Rough figures, taken from calculations and perturbed at random.

At the approximate HSE06 level, the association energy (N_B^{0} + N_B^{+1} → (N_B-N_B)^{+1}, > 0 is attractive) for a N antisite on the B site adjacent to a N antisite on the B site (N_B–N_B) in h-boron nitride is 0.31 eV.
The association energy (N_O^{+3} + V_La^{-2} → (N_O-V_La)^{+1}, > 0 is attractive) obtained with approximate r2SCAN for a N dopant on an O site adjacent to a vacancy on the La sublattice (N_O–V_La) in rhombohedral LAO is about 2.98 eV.
The predicted association energy (Ca_Ga^{0} + Mg_Ga^{-1} → (Ca_Ga-Mg_Ga)^{-1}, > 0 is attractive) for a Ca dopant on a Ga site adjacent to a Mg dopant on a Ga site (Ca_Ga–Mg_Ga) in hexagonal gallium nitride, using approximate r2SCAN, is -0.05 eV.
The approximate HSE06 prediction for the association energy (EF = Ev + Eg/2, > 0 is attractive) of an Ag dopant on a Zn site adjacent to a Na dopant on a Zn site (Ag_Zn–Na_Zn) in B4 zinc oxide (remark: a level of Na_Zn may be missing) is about -0.33 eV.
For the association energy (EF = Ev + Eg/2, > 0 is attractive) of C on O's site next to interstitial Cu in alpha-quartz SiO2 (P3221), approximate HSE06 yields about 1.30 eV.
Note that the approximate HSE06 association energy (EF = Ev + Eg/2, > 0 is attractive) for an Ag dopant on a Zn site adjacent to a vacancy on the O sublattice (Ag_Zn–V_O) in wurtzite zinc oxide is 1.4 eV.
The approximate HSE06 functional places the association energy (Li_Ga^{-2} + N_O^{-1} → (Li_Ga-N_O)^{-3}, > 0 is attractive) for Li on Ga's site next to N on O's site in β-Ga2O3 (C2/m) at about -1.6 eV.
The value we adopt for the approximate PBE0 association energy (N_O^{+2} + V_O^{+2} → (N_O-V_O)^{+4}, > 0 is attractive) of a N dopant on an O site adjacent to a vacancy on the O sublattice (N_O–V_O) in C-type yttria is -0.70 eV.
Note that the approximate r2SCAN association energy (Sb_Ge^{+1} + Sn_Ge^{0} → (Sb_Ge-Sn_Ge)^{+1}, > 0 is attractive) for Sb on Ge's site next to Sn on Ge's site in diamond-cubic Ge (Fd-3m) is about -0.64 eV.
With the approximate r2SCAN functional, the association energy (C_N^{-1} + Ga_i^{+1} → (C_N-Ga_i)^{0}, > 0 is attractive) for C on N's site next to interstitial Ga in wurtzite GaN (P63mc) works out to 1.02 eV.
Within approximate HSE06, the association energy (n-type limit, EF = Ec, > 0 is attractive) for Sc on Mg's site next to a vacancy of O in MgO (Fm-3m) comes to 0.74 eV.
Using approximate HSE06, we find that the association energy (Ca_Ga^{-1} + Ga_i^{+1} → (Ca_Ga-Ga_i)^{0}, > 0 is attractive) for a Ca dopant on a Ga site adjacent to a Ga interstitial (Ca_Ga–Ga_i) in wurtzite gallium nitride is 0.70 eV.
Approximate r2SCAN predicts the association energy (Cl_C^{+1} + P_Si^{+1} → (Cl_C-P_Si)^{+2}, > 0 is attractive) for Cl on C's site next to P on Si's site in 4H-SiC (P63mc) to be 1.2 eV.
Note that the approximate HSE06 association energy (p-type limit, EF = Ev, > 0 is attractive) for a Si dopant on a Ga site adjacent to a vacancy on the Ga sublattice (Si_Ga–V_Ga) in InGaZnO4 (IGZO) (P2/m, #10, ordered alloy phase) (remark: the host may rearrange around Si_Ga–v_Ga(+1); Si_Ga–v_Ga can rearrange into a lower defect; the host may rearrange around v_Ga(0); v_Ga can rearrange into a lower defect) is about 0.85 eV.
If approximate r2SCAN is used for a Sc dopant on a Ga site adjacent to a Sn dopant on a Ga site (Sc_Ga–Sn_Ga) in wurtzite gallium nitride, the resulting association energy (Sc_Ga^{0} + Sn_Ga^{+1} → (Sc_Ga-Sn_Ga)^{+1}, > 0 is attractive) is 0.65 eV.
The value we adopt for the approximate r2SCAN association energy (Ge_Ga^{+1} + Sn_Ga^{+1} → (Ge_Ga-Sn_Ga)^{+2}, > 0 is attractive) of Ge on Ga's site next to Sn on Ga's site in wurtzite GaN (P63mc) is -0.5 eV.
Entry for a La dopant on a Hf site adjacent to a Cu interstitial (La_Hf–Cu_i) in baddeleyite-type hafnia: approximate HSE06 association energy (La_Hf^{0} + Cu_i^{+2} → (La_Hf-Cu_i)^{+2}, > 0 is attractive) = about 0.76 eV.
When an Al dopant on a Hf site adjacent to a Sr dopant on a Hf site (Al_Hf–Sr_Hf) in ordered Hf0.5Zr0.5O2 (Pc, #7, ordered alloy phase) is treated with approximate HSE06, the association energy (Al_Hf^{-1} + Sr_Hf^{-2} → (Al_Hf-Sr_Hf)^{-3}, > 0 is attractive) is about 0.09 eV.
